These calculated values have been blurred a little, so none is exact.

Property: VBM of the first layer relative to the second layer; system: the In0.0625Al0.5625Ga0.375N/Ga0.125Al0.875N interface, (0001) orientation, at the in-plane lattice constant of GaN (remark: this method failed a lab check: barrier for holes); approximate HSE06+SOC value: about 0.22 eV.
The table lists the approximate r2SCAN lowest total energy found for defects 2.52 Å apart minus that of the nearest pair in the -1 charge state for B on C's site next to Ge on C's site in C (Fd-3m) as -1.23 eV.
At the approximate PBE0 level, the ε(1+/1-) − E_v for Y on Ge's site next to a vacancy of O in α-quartz GeO2 (P3121) (remark: the host may rearrange around Y_Ge–v_O(-1)) is 3.80 eV.
Approximate HSE06 E(Ga site, 2nd In0.5Ga0.5As atomic layer) − E(main interface site) for Mn in place of Ga or In at the interface of In0.5Ga0.5As on InP(001) (1.43×10¹⁴ per cm²): about -0.04 eV.
